Estimates, from a fitted model

# ML-estimated thermal conductivity [W m⁻¹ K⁻¹]; ML-estimated energy of formation [eV/atom]; ML-estimated melting point T_m [K]; ML-estimated θ_D [K]
Ca₃.₂Dy₀.₈Bi₃, 1.16, -1.02, 1600, 192
K4Y2Ga2SbF21, 1.26, -3.30, 940, 309
AgB₈KO₁₃, 2.99, -2.50, 970, 454
Zn₀.₆₅Mg₀.₃₅Se, 4.09, -1.08, 1500, 263
GeCl₂Br₂ (space group P2₁/c, #14), 0.88, -0.92, 280, 121
Ta₀.₂₅Nb₀.₇₅C₀.₉₃, 49.0, -0.74, 3700, 711
SeCsSb, 0.59, -0.83, 850, 125
InCuSCl₂, 1.26, -0.90, 820, 207
Ba₀.₉₆Mg₀.₀₄CO₃, 2.08, -2.54, 1400, 321
CuBiSeBr, 0.75, -0.43, 760, 145
LaNdCr₂Se₆, 1.15, -1.45, 1600, 265
Ni3SbSe4, 11.2, -0.35, 1100, 253
Ca₅Al₂N₆, 3.63, -1.19, 1700, 534
YbNdO₃, 3.22, -3.75, 2600, 391
TmCuSO (space group P4/nmm), 2.21, -2.28, 1800, 318
InAg₂SbO₅, 3.36, -1.23, 1400, 314
La₃MgAlO₇ (space group P6₃, #173), 2.20, -3.62, 2100, 432
Sc₀.₇₆Yb₁.₂₄Si₂O₇, 4.27, -3.51, 2200, 540
Cd₀.₉₉₂Mn₀.₀₁Sb₀.₀₂₈Te₀.₉₇, 3.02, -0.49, 1200, 158
SrMnIr₂ (space group I4/mmm, #139), 8.7, -0.25, 1700, 199
NdRuO₃, 3.38, -2.46, 1900, 414
Ca₄NdLa₃O₁₀, 1.39, -3.52, 2200, 420
Rb₃AgTe₂, 0.84, -0.96, 950, 118
Tm₀.₀₁Sc₀.₉₉AlSe₃, 2.04, -1.50, 1400, 238
Cd4OBr6 (space group P63mc), 0.71, -1.09, 810, 142
Ca2In2Cu5O10, 3.38, -1.62, 1600, 410
CuAsSeO, 1.34, -0.60, 900, 277
C₄Cl₂Se₃, 2.52, 0.31, 490, 162
Hf3Pt3Sb4, 2.43, -0.87, 1900, 248
AgAl₅O₈, 5.5, -3.09, 1900, 599
Mn₀.₆W₀.₄O₂, 3.49, -2.18, 1700, 421
Te2AuAs, 1.02, -0.06, 720, 173